orthorhombic Sc3Sb2Se in Immm, no. 71 by ML-r2SCAN+rVV10 → incompressibility 77 GPa
orthorhombic KNaSi2O5 in Pna21, no. 33 by ML-r²SCAN → incompressibility 43.3 GPa
orthorhombic NiIrPt2 in Cmmm, no. 65 by ML-r²SCAN → incompressibility 278 GPa
Mn2FePd in Pmmm by ML-r²SCAN → incompressibility 125 GPa
tetragonal LaNiGePRh5 in P4/nmm, no. 129 by ML-r²SCAN → incompressibility 188 GPa
monoclinic MgTi2Ga3Ni12 in C2/m, no. 12 by ML-r²SCAN → incompressibility 185 GPa
monoclinic Hf3SiTeO10 in C2, no. 5 by ML-r2SCAN+rVV10 → incompressibility 141 GPa
Ta6O13 in P4/mbm by ML-r2SCAN+U → incompressibility 229 GPa
rhombohedral MgAlAsTe in R3m, no. 160 by ML-r2SCAN+rVV10 → incompressibility 55 GPa
rhombohedral La4RhFe2Zn in R-3m, no. 166 by ML-r²SCAN → incompressibility 51.6 GPa
Hf14ZrTcO32 in P1 by ML-r²SCAN → incompressibility 211 GPa
rhombohedral Al3Ga2FeO9 in R3m, no. 160 by ML-r²SCAN → incompressibility 224 GPa
RaNi3Zr4O12 in Pm-3m by ML-r²SCAN → incompressibility 195 GPa
CsCdBr3 in Pnma by ML-r2SCAN+rVV10 → incompressibility 22.5 GPa
monoclinic Ca3Co2PdC3 in P21/c, no. 14 by ML-r²SCAN → incompressibility 89 GPa
orthorhombic Li8P2S in Immm, no. 71 by ML-r²SCAN → incompressibility 41.2 GPa
trigonal HfScTa3B4N3 in P3m1, no. 156 by ML-r²SCAN → incompressibility 295 GPa
cubic Ba4CuSb3O12 in Im-3m, no. 229 by ML-r²SCAN → incompressibility 132 GPa
trigonal GdHBrCl in P-3m1, no. 164 by ML-r2SCAN+rVV10 → incompressibility 27.1 GPa
trigonal Sm2DyMgBi3Au2 in P312, no. 149 by ML-r²SCAN → incompressibility 66 GPa
triclinic Li3MgSnGePd2 in P1, no. 1 by ML-r²SCAN → incompressibility 71 GPa
hexagonal Mg4Ir2BSi in P-6m2, no. 187 by ML-r²SCAN → incompressibility 118 GPa
orthorhombic Y2NiRu in Amm2, no. 38 by ML-r²SCAN → incompressibility 89 GPa
cubic Ti2CrIr in Fm-3m, no. 225 by ML-r²SCAN → incompressibility 183 GPa